Surrogate-model predictions for possibly hypothetical materials:

P3221 silica(10-10) deposited on P-3m1 ThCu2P2(0001) | ML-r2SCAN+rVV10 (remark: this method failed a lab check) | ideal work of separation (W_sep): 1.6 J/m^2
amorphous Zn80Hf12Ga8 oxide | ML-r2SCAN+rVV10 (remark: a learned potential made the glass) | Young's modulus E: 97 GPa
TeSe in P1, no. 1, F substitutional on Se (F_Se) | ML-r2SCAN+rVV10 with HSE06 band edges (remark: further charges may be stable) | transition level ε(0/+1) measured from the VBM: 0.5 eV
ZrAg/zinc oxide (0001) metal-semiconductor junction | ML-r²SCAN | interface energy E_int: -3.3 J/m^2
Zr54Os17 in Immm, no. 71 | ML-r²SCAN | ρ(300 K): 156 μΩ·cm
Si in R-3m, Si migration by the vacancy mechanism, path: the easiest | ML-r2SCAN+rVV10 on a learned potential's paths | migration energy ΔEm: 0.3 eV
(112)-oriented BaRhPdInAg surface in P4/nmm, no. 129 | ML-r²SCAN | E_surf: 0.8 J/m^2
(201)-oriented LiInSnP2S surface in Pca21, no. 29 | ML-r2SCAN+rVV10 | E_surf: 0.7 J/m^2
Fm-3m manganese sulfide (100)/I4/mmm Ca4P2O(110) interface | ML-r2SCAN+rVV10 with HSE06 band edges | valence band offset Ev(MnS) − Ev(Ca4P2O): -1.0 eV
Mo2WSe6 in I41/a, temperature: 300 | ML-r2SCAN+D4 | r2SCAN-BTE orientationally averaged lattice thermal conductivity at 300 K in the isotopically pure limit: 21 W m-1 K-1
Be15Sn16BiP32 in P-4, no. 81 | ML-HSE06 | E_f: -0.2 eV per atom
(0001)-oriented LiLuSe2 surface in R-3m, no. 166, from the bulk band edges | ML-HSE06 | VBM depth below vacuum: 4.6 eV
Cu2MnSiTe4 in I-42m, no. 121 | ML-r2SCAN+rVV10 | hole effective mass mh*: 0.7 m_e
Pd(001) on HfO2(001) (tetragonal zirconia structure) | ML-r2SCAN+rVV10 with HSE06 band edges | n-type Schottky barrier height: 2.3 eV
(11-20)-oriented ZnMnO3 surface in R3c, no. 161, from the bulk band edges | ML-HSE06 | VBM depth below vacuum: 7.9 eV
Re3Be on amorphous Al2O3 | ML-r²SCAN (remark: a learned potential made the glass; this method failed a lab check) | eWF: 4.1 eV
Th2COSe in P3m1, no. 156 | ML-r²SCAN | εs: 27
interface between beryllium(0001) and boron arsenide (110) | ML-r2SCAN+rVV10 (remark: this method failed a lab check) | separation work: 1.8 J/m^2
Ba3IrO6 in P21/c | ML-r²SCAN | predicted energy gap: 0.8 eV
Tb3Mn2In12Fe9O40 in I222, no. 23 | ML-HSE06 | electronic dielectric constant: 4.8
amorphous Ge36Sb33Te22Se9 | ML-r2SCAN+rVV10 (remark: a learned potential made the glass) | formation energy E_f: 0.1 eV per atom
NbNi9Si2 in P4/mmm | ML-r²SCAN | bulk modulus B: 235 GPa
PdO in P42/mmc, no. 131 | ML-r²SCAN | bulk modulus B: 181 GPa
Ag2SnTe3 in Imm2, Ag and Sn on each other's sites, charge: 0 | ML-r2SCAN+rVV10 | antisite pair formation energy (nearby sites): 1.0 eV
Li2CdTiO4 in I-42m, no. 121 | ML-r²SCAN | r2SCAN-BTE orientationally averaged lattice thermal conductivity at 300 K in the isotopically pure limit: 9 W m-1 K-1
P21212 Pd7Se4(110) deposited on P63/mmc molybdenum diselenide (0001) | ML-r2SCAN+rVV10 with HSE06 band edges (remark: this method failed a lab check) | n-type Schottky barrier height: 0.7 eV
bilayer CaB2N2H10 | ML-r2SCAN+rVV10 (remark: this method failed a lab check) | work of adhesion (Wad): 0.28 J/m^2
Cmcm FeAl6(100) deposited on P-4m2 InGaSb2(112) [zincblende (110)] | ML-r2SCAN+rVV10 (remark: this method failed a lab check) | ideal work of separation (W_sep): 1.3 J/m^2
CdO2 in Pa-3, Cd migration by the vacancy mechanism, charge: 2, path: the easiest | ML-HSE06 on a learned potential's paths | migration energy ΔEm: 1.2 eV
Ca2Ga2Hf2O9 in Pbcn, no. 60, Hf on the Ga site (Hf_Ga) | ML-r2SCAN with HSE06 band edges (remark: further charges may be stable) | transition level ε(0/+1) measured from the VBM: 5.4 eV
Ca4La5Al2In3Ir2 in Amm2, no. 38 | ML-r²SCAN | bulk modulus B: 47 GPa
I4/mmm indium(110) deposited on Fm-3m magnesium sulfide (100) | ML-r2SCAN+rVV10 with HSE06 band edges (remark: this method failed a lab check) | n-type Schottky barrier height: 1.7 eV